At the ML-r2SCAN level, Nb3In on AlSb(001) shows an interface energy of 0.71 J/m2.

At the ML-r2SCAN level, RhSb on AlSb(110) shows an interface energy of 0.32 J/m2.

At the ML-r2SCAN level, the Zr2Ag/AlN(0001) interface shows an interface energy of 1.52 J/m2.

At the ML-r2SCAN level, the VRh3/AlGaN2(0001) interface shows an interface energy of 1.60 J/m2.

At the ML-r2SCAN level, the C49-TiSi2/InP(110) interface shows an interface energy of 0.87 J/m2.

According to ML-r2SCAN, the PtIn2/AlAs(001) interface has an interface energy of 0.96 J/m2.

According to ML-r2SCAN, the RuO2/CdS(10-10) interface has an interface energy of 0.41 J/m2.

According to ML-r2SCAN, the MoIr/InGaAs2(110) interface has an interface energy of 1.22 J/m2.

According to ML-r2SCAN, the SrSi/GaP(110) interface has an interface energy of -0.29 J/m2.

At the ML-r2SCAN level, the Ni2Si/ZnTe(001) interface shows an interface energy of 1.59 J/m2.

At the ML-r2SCAN level, TiGe2 on InP(110) shows an interface energy of 0.91 J/m2.

At the ML-r2SCAN level, Sc2Pt on Si(001), with segregated Y shows an interface energy of -0.06 J/m2.

According to ML-r2SCAN, the ScB12/AlGaN2(0001) interface has an interface energy of 0.17 J/m2.

At the ML-r2SCAN level, the YGe/InAs(100) interface shows an interface energy of -0.43 J/m2.

At the ML-r2SCAN level, the Ti2In5/AlN(0001) interface shows an interface energy of 1.76 J/m2.

According to ML-r2SCAN, the BePd/AlGaN2(0001) interface has an interface energy of 0.67 J/m2.